Properties predicted by machine learning for possibly hypothetical materials (not first-principles results).

HfAl3 on ZnS(001) by ML-DFT (r2SCAN) => energy per unit interface area 0.62 J m-2
Mg3MnN4 in Pmn21 by ML-DFT (r2SCAN) => bulk modulus K 133 GPa
interface between V (110) and In₂O₃ (110) (bixbyite type) by ML-r²SCAN+rVV10 with HSE06 band edges => Schottky barrier height for electrons -0.62 eV
V₅Cu₁₄Pd₄₂Rh₃Au₇ in Fmmm, orthorhombic, (010) facet by ML-DFT (r2SCAN) => electron work function 4.99 eV
amorphous As₆S₇₄Sb₁₄Si₆ by an ML model of a learned potential => ρ 2.80 g/cm³
amorphous P₀.₇₇Hf₀.₂₃O₂.₃₈₅ by ML-DFT (r2SCAN) (remark: a learned potential made the glass) => low-frequency dielectric constant 6.19
TePb₆SO₁₂ in P1, triclinic by ML-r²SCAN and r²SCAN+rVV10 => ε_s 24.1
Al4Ga6Te15 in R-3c by ML-r²SCAN, quasi-harmonic to first order => α_V/3 at 300 K (r2SCAN) 10.3 ×10⁻⁶ K⁻¹
Ni₃MoO₆ in R3, rhombohedral by ML-r²SCAN+U => electron band mass 3.2 m_0
amorphous Ge₄₄Sb₂₄Te₃₂ by ML-hybrid DFT (HSE06) (remark: a learned potential made the glass) => predicted electronic gap not counting tail states 1.22 eV
amorphous As17Ga9Ge19Te26S29 by ML-r²SCAN+D3 (remark: a learned potential made the glass) => predicted electronic gap not counting tail states 1.32 eV
Mg₂Cd₃TeS₄ in I4̄m2, tetragonal, Ho_Cd defect by ML-hybrid DFT (HSE06) (remark: further charges may be stable; 4f levels left out) => (1+/0) CTL above the VBM 1.71 eV
Nb2S9 in P-1 by ML-hybrid DFT (HSE06) => clamped-ion dielectric permittivity ε(∞) 6.05
TiN (100) deposited on CrCl₃ (0001) by ML-r²SCAN+rVV10 (remark: this method failed a lab check) => separation work 0.78 J m-2
interface between Zr (0001) and TiAl-terminated antiperovskite-type Ti₃AlC (111) by ML-r²SCAN+rVV10 (remark: this method failed a lab check) => ideal work of separation (W_sep) 4.08 J m-2
K (110) deposited on Ti₂AlN (0001) by ML-r²SCAN+rVV10 (remark: this method failed a lab check) => separation work 1.09 J m-2
amorphous Si₀.₆₈Al₀.₁₂Sc₀.₁Ti₀.₁O₁.₈₉ by ML-DFT (r2SCAN) (remark: a learned potential made the glass) => predicted E_g including tail states 3.41 eV
Th₂Ti₂Cr₂Si₃N₆ in Pm, monoclinic by ML-DFT-PBEsol => shear elastic modulus 104 GPa
AlAs0.6875Sb0.3125/GaAs0.6875Sb0.3125 on InP(001) by ML-HSE06+SOC (remark: this method failed a lab check) => VBM of AlAs₀.₆₈₇₅Sb₀.₃₁₂₅ relative to GaAs₀.₆₈₇₅Sb₀.₃₁₂₅ -0.49 eV
Ga₂AsSb (110) contacted by Gd₃Si₅ by ML-DFT (r2SCAN) => energy per unit interface area -0.02 J m-2
In₀.₇₅Ga₀.₂₅As₀.₈₁₂₅Sb₀.₁₈₇₅/AlAs heterojunction grown on In₀.₂₅Al₀.₇₅Sb(001) by ML-HSE06+SOC (remark: this method failed a lab check) => CBM of AlAs relative to In₀.₇₅Ga₀.₂₅As₀.₈₁₂₅Sb₀.₁₈₇₅ 0.73 eV
Li₇TaO₆ in R3, rhombohedral, Oᵢ defect by ML-r²SCAN with HSE06 band edges (remark: further charges may be stable) => (1+/0) CTL above the VBM 1.06 eV
BaHf₀.₇₅Ge₀.₂₅O₃/CaSnO₃ heterojunction grown on Ca₀.₅Pb₀.₅Zr₀.₅Ge₀.₅O₃(001) by an ML model of a dielectric-dependent hybrid+SOC (remark: this method failed a lab check) => CBM of CaSnO₃ relative to BaHf₀.₇₅Ge₀.₂₅O₃ -1.49 eV
TlBi3B4Br7Cl in P-1 by ML-r²SCAN+rVV10 => electron band mass 0.87 m_0
V₂B₃ (010)/tetragonal GeO₂ (100) Schottky contact by ML-r²SCAN+rVV10 with HSE06 band edges (remark: this method failed a lab check) => Schottky barrier height for electrons 0.11 eV
interface between Ba (110) and olivine-type BeAl₂O₄ (100) by ML-r²SCAN+rVV10 (remark: this method failed a lab check) => ideal work of separation (W_sep) 1.69 J m-2
Ca₄YCdSb₂P₂ in P1̄, triclinic by ML-r²SCAN+rVV10 => valence-band hole effective mass 0.81 m_0
BaZnSiWO₇ in P2₁/c, monoclinic by ML-hybrid DFT (HSE06) => clamped-ion dielectric permittivity ε(∞) 3.41
ZrB12 on Si(001), with segregated Ge by ML-r²SCAN with HSE06 band edges (remark: this method failed a lab check) => Schottky barrier height for electrons 0.37 eV
CaBr₂ (calcium bromide) in Pbca, orthorhombic by ML-hybrid DFT (HSE06) => predicted band-gap energy 5.93 eV
Mg₂LaGeN in P4/mmm, tetragonal, (100) facet by ML-DFT (r2SCAN) => electron work function 2.49 eV
CaZnO2 in P21 by ML-hybrid DFT (HSE06) => predicted band-gap energy 3.72 eV